Machine-learning estimates, not calculations

A Ta_Hf substitution beside P substituting for O in polar orthorhombic HfO2 was studied in estimated HSE06, where its complex binding energy, P_O(+7) + Ta_Hf(+1) → P_O–Ta_Hf(+8) equals -0.92 eV.